Machine-learning estimates, not calculations

hexagonal C(0001) on a rock-salt MgO(100) substrate; surrogate r2SCAN+rVV10 (remark: this method failed a lab check: work of separation); work of separation: 0.4 J/m²
B2 HoRh(110) on a tetragonal Sn(110) substrate; surrogate r2SCAN+rVV10; work of separation: 2.2 J/m²
tetragonal MnPd(110) on a face-centered cubic Ag(110) substrate; surrogate r2SCAN+rVV10; work of separation: 2.4 J/m²
cubic HfC(100) on an orthorhombic Te2SO7(010) substrate; surrogate r2SCAN+rVV10 (remark: this method failed a lab check: work of separation); work of separation: 0.7 J/m²
α-Ti3SiC2(0001) on a cubic ScPt(111) substrate; surrogate r2SCAN+rVV10; work of separation: 3.7 J/m²
bcc V(110) on a rhombohedral MoS2(0001) substrate; surrogate r2SCAN+rVV10 (remark: this method failed a lab check: work of separation); work of separation: 2.2 J/m²
Cmcm ZrSi2(021) on Pnma ZrGe(110); surrogate r2SCAN+rVV10; work of separation: 2.4 J/m²
hexagonal Ru7B3(11-20) on a NaCl-type NdTe(100) substrate; surrogate r2SCAN+rVV10; work of separation: 2.7 J/m²
hexagonal Cd(0001) on a hexagonal La(0001) substrate; surrogate r2SCAN+rVV10; work of separation: 1.7 J/m²
B1 KI(100) on a tetragonal SnO2(100) substrate; surrogate r2SCAN+rVV10; work of separation: 0.4 J/m²
Pm-3n Mo3Si(100) on P213 CoSi(100); surrogate r2SCAN+rVV10; work of separation: 3.8 J/m²
orthorhombic CoGe2(201) on a cubic RbAu(110) substrate; surrogate r2SCAN+rVV10 (remark: this method failed a lab check: work of separation); work of separation: 0.9 J/m²
CsCl-type SmRh(110) on a cubic CoGa(111) substrate; surrogate r2SCAN+rVV10; work of separation: 3.5 J/m²
fcc Pb(100) on a tetragonal BaMoO4(001) substrate; surrogate r2SCAN+rVV10 (remark: this method failed a lab check: work of separation); work of separation: 0.3 J/m²
β′-TaRu(111) on a rutile IrO2(110) substrate; surrogate r2SCAN+rVV10; work of separation: 4.5 J/m²
cubic CaF2(111) on a rhombohedral Ba2PCl(0001) substrate; surrogate r2SCAN+rVV10; work of separation: 0.4 J/m²